Estimates, from a fitted model

For each compound: ML-estimated band gap [electron-volts]; ML-estimated formation enthalpy [eV/atom]
AgBS2O8 5.1, -1.5
C2 KPdCl3 2.0, -1.3
Er0.3Ho0.7H3 2.4, -0.63
MgLiTe 2.1, -0.9
La0.9Al0.1N 1.8, -1.6
NbKP2O6 3.8, -2.5
Cs6Ge2Pt3I26 1.2, -0.75
Ca2Ru0.94Ni0.06O4 1.1, -2.5
TbAg3Te3 0.60, -0.64
Sr2MgCr2O6 2.6, -2.8
La1.49Ti0.51O2.28N0.66 2.2, -3.2
HfCs2Br2Cl4 (#225) 4.7, -2.2
Pb1.764H2.529I0.1Cl0.9 2.7, -0.18
I4/mmm Na1.2SrTa2Li0.8O7 3.9, -3.0
HgPd(BrO3)4 2.2, -0.11
GaAg5Te4 0.71, -0.20
Mn0.1B0.9N 4.1, -1.2
PdGd2Si4O12 3.0, -3.1
V0.26P0.74Se2 1.3, -0.30
Al2N5Sr3Y 2.9, -1.3
Zn0.01Cd0.99Te 1.5, -0.51
LiNiAs3O9 4.1, -1.6
ZnK2O2 3.7, -1.6
Bi3C4S8Cl 1.6, -0.05